Calculated results with some random noise added

## o-HfO2 (space group Pca21), N_O-H_i pair
approximate HSE06 results
binding energy of the +2 complex: 0.5 eV

## quartz-type GeO2, one Hf atom in place of a host Ge atom and a vacancy on the Ge sublattice on neighbouring sites
approximate HSE06 results
remark: Hf_Ge–v_Ge(-4) may not be converged; v_Ge(-4) may not be converged; v_Ge can rearrange into a lower defect
fixed-charge binding energy (q = -4): 1.79 eV

## bulk 2H-MoS2, F on S's site next to Re on Mo's site
approximate HSE06 results
remark: the donor level of Re_Mo is probably too deep
complex binding energy, F_S(0) + Re_Mo(+1) → F_S–Re_Mo(+1): -0.37 eV

## SiGe, ordered as zinc blende (the real alloy is random), carbon atom occupying a silicon site paired with substitutional antimony on the silicon sublattice
approximate HSE06 results
remark: C_Si–Sb_Si(+1) can rearrange into a lower defect; C_Si(0) can rearrange into a lower defect
binding energy with the Fermi level at the conduction band's bottom: 0.13 eV

## monoclinic ZrO2, single Si atom replacing Zr with one F atom in an interstitial position as its nearest neighbour
approximate HSE06 results
remark: Si_Zr–F_i(+1) can rearrange into a lower defect; Si_Zr–F_i can rearrange into a lower defect; the host may rearrange around Si_Zr–F_i(+1); the host may rearrange around F_i(0); F_i can rearrange into a lower defect
binding energy (attraction positive) for Si_Zr(+1) + F_i(0) → Si_Zr–F_i(+1): 0.11 eV

## monoclinic Ga2O3, nearest-neighbor pair of a missing O atom and Zr on the Ga site
approximate HSE06 results
remark: Zr_Ga–v_O(+3) has rearranged away from the named sites
binding energy (positive if they attract) (Zr_Ga(+1) + v_O(+2) → Zr_Ga–v_O(+3)): -0.94 eV

## Si-I, nearest-neighbour pair of the Sb-on-Si substitution and Ge at a site normally held by Si
approximate HSE06 results
association energy for Ge_Si(0) + Sb_Si(+1) → Ge_Si–Sb_Si(+1): -0.02 eV

## HfZrO4 (space group Pc), Ga_Hf-H_i complex, an ordered alloy
approximate HSE06 results
binding energy (positive if they attract) (Ga_Hf(0) + H_i(+1) → Ga_Hf–H_i(+1)): 0.03 eV